Machine-learning estimates, not calculations

Compound & Theory & Remark & Result \\
\hline
Pm-3m Cu3Au(111) on Fm-3m Ag(111) & ML-r2SCAN+rVV10 & - & separation work 2.4 J m-2 \\
Fm$\bar{3}$m K$_2$SiF$_6$(111)/P6$_3$/mmc MoTe$_2$(0001) stack & ML-r2SCAN+rVV10 & - & separation work 0.2 J m-2 \\
P4/nmm InBi(001)/Fm$\bar{3}$m Ni(110) stack & ML-r2SCAN+rVV10 & - & separation work 2.4 J m-2 \\
P2$_1$3 CoSi(111)/Pm$\bar{3}$m Fe$_4$N(111) stack & ML-r2SCAN+rVV10 & - & separation work 4.3 J m-2 \\
Fdd2 Ba$_3$P$_4$(010)/Cmcm CsCuO(110) stack & ML-r2SCAN+rVV10 & - & separation work 0.5 J m-2 \\
P6$_3$/mmc Tl(0001)/Fm$\bar{3}$m Pd(100) stack & ML-r2SCAN+rVV10 & - & separation work 2.8 J m-2 \\
Fd$\bar{3}$m LaRh$_2$(100)/I4/mmm La$_2$BiO$_2$(101) stack & ML-r2SCAN+rVV10 & - & separation work 2 J m-2 \\
P4$_2$/mnm MgF$_2$(100)/Pnnm CaBr$_2$(110) stack & ML-r2SCAN+rVV10 & - & separation work 0.6 J m-2 \\
R$\bar{3}$m Cs$_2$O(0001)/P6$_3$/mmc BN(0001) stack & ML-r2SCAN+rVV10 & - & separation work 0.3 J m-2 \\
Pm$\bar{3}$m NbIr$_3$(111)/P$\bar{6}$m2 WN(0001) stack & ML-r2SCAN+rVV10 & - & separation work 7.3 J m-2 \\
Pmmn TaNi$_3$(010)/F$\bar{4}$3m SiC(110) stack & ML-r2SCAN+rVV10 & this method failed a lab check: work of separation & separation work 4.2 J m-2 \\
Cmcm Gd$_3$NbO$_7$(010)/Pn$\bar{3}$m Ag$_2$O(100) stack & ML-r2SCAN+rVV10 & - & separation work 1.7 J m-2 \\
Fm$\bar{3}$m YP(100)/Pnnm CrB$_4$(101) stack & ML-r2SCAN+rVV10 & - & separation work 1.9 J m-2 \\
CoAl(110) on a Zr-terminated CaZrO$_3$(010) (orthorhombic perovskite type) substrate & ML-r2SCAN+rVV10 & this method failed a lab check: a work of adhesion's change between two substrates & ideal work of separation (W$_{sep}$) 1.4 J m-2 \\
Rh(111) on LiCl(110) (rock salt structure) & ML-r2SCAN+rVV10 & this method failed a lab check: a work of adhesion's change between two substrates & ideal work of separation (W$_{sep}$) 0.7 J m-2 \\
P4/nmm ZrS(001)/Pnma LaBO$_3$(101) stack & ML-r2SCAN+rVV10 & this method failed a lab check: work of separation & separation work 0.6 J m-2 \\
Fm$\bar{3}$m Ag(110)/F$\bar{4}$3m ZnS(110) stack & ML-r2SCAN+rVV10 & this method failed a lab check: work of separation & separation work 0.8 J m-2 \\
Fm$\bar{3}$m Pt(110)/P6$_3$/mmc MoS$_2$(0001) stack & ML-r2SCAN+rVV10 & this method failed a lab check: work of separation & separation work 1.7 J m-2 \\
I4/mcm Mo$_2$B(101)/Fm$\bar{3}$m Rh(111) stack & ML-r2SCAN+rVV10 & - & separation work 5.2 J m-2 \\
I4/mmm SrO$_2$(001)/F$\bar{4}$3m ZnS(110) stack & ML-r2SCAN+rVV10 & - & separation work 0.3 J m-2 \\
Fd$\bar{3}$m NdPt$_2$(110)/Pnma CaTiO$_3$(001) stack & ML-r2SCAN+rVV10 & this method failed a lab check: work of separation & separation work 1.8 J m-2 \\
Fm$\bar{3}$m Rh(110)/Pm$\bar{3}$m ScPt(111) stack & ML-r2SCAN+rVV10 & - & separation work 4.3 J m-2 \\
P6$_4$22 TaSi$_2$(10$\bar{1}$1)/Pm$\bar{3}$m HfRu(110) stack & ML-r2SCAN+rVV10 & - & separation work 4.2 J m-2 \\
Fm-3m HfN(100) on P4/nmm LaOBr(001) & ML-r2SCAN+rVV10 & this method failed a lab check: work of separation & separation work 0.6 J m-2 \\